{"compound": "LaAlO3 (LAO)", "space_group": "Pbcm, #57", "system": "(0 1 1)-oriented surface", "method": "ML-DFT-r2SCAN", "surface energy [J/m^2]": 1.29}
{"compound": "ordered BeGe0.5Si0.5As2", "space_group": "I-4, #82", "system": "vacant As site", "method": "ML-r²SCAN with HSE06 band edges", "remark": "further charges may be stable", "charge-state transition level (0/1−) referenced to the VBM [eV]": 0.91}
{"compound": "Al(111) on SnO2(100) (rutile structure)", "method": "ML-r²SCAN+rVV10 with HSE06 band edges", "electron barrier height [eV]": -0.60}
{"compound": "ZnSiAsP", "space_group": "Cc, #9", "system": "vacant P site, at the chemical potential limit most favorable to the defect", "method": "ML-r²SCAN with HSE06 band edges", "remark": "further charges may be stable", "midgap formation energy [eV]": 2.54}